Predictions of a model fitted to DFT for real and hypothetical materials.

CsHfReN4 (Pna21), (210) surface / ML-r2SCAN meta-GGA / ionization energy 4.61 eV
orthorhombic CaBa4Si2N6 (Cmcm, No. 63) / ML-r2SCAN meta-GGA / electronic dielectric constant 5.52